LiSr3GaAs2S2 (space group P1) by ML-r²SCAN → mean electron effective mass 0.47 m_e
CsRbGa2P2O9 (space group P-1) by ML-r²SCAN → mean electron effective mass 0.50 m_e
Al3YC3 (space group P63mc, hexagonal) by ML-r²SCAN → mean electron effective mass 0.38 m_e
HfInPSe6 (space group P21/c, monoclinic) by ML-r2SCAN+rVV10 → mean electron effective mass 0.89 m_e
C14H12CuN4O4 (space group C2/c) by ML-r2SCAN+rVV10 → mean electron effective mass 22.3 m_e
Rb3SbS4 (space group Pnma, orthorhombic) by ML-r2SCAN+rVV10 → mean electron effective mass 0.66 m_e
Zn7Cd5Se8S4 (space group P1, triclinic) by ML-r²SCAN → mean electron effective mass 0.148 m_e
Ga2HgS2 (space group P21/c, monoclinic) by ML-r²SCAN → mean electron effective mass 0.41 m_e